Crystal	Space group	Theory	Result
La12Rh6Pt	Im-3, no. 204	ML-DFT (r2SCAN)	R(633 nm) 55.7 %
Ir10Rh5S12	I-42m, no. 121	ML-DFT (r2SCAN)	Curie–Weiss temperature 30 K
SrIrBN	P4/nmm, no. 129	ML-DFT (r2SCAN)	max. atomic moment 0.170 μB
LaSc2HgC	P4/mmm, no. 123	ML-DFT (r2SCAN)	hyperbolic window width 0.000 eV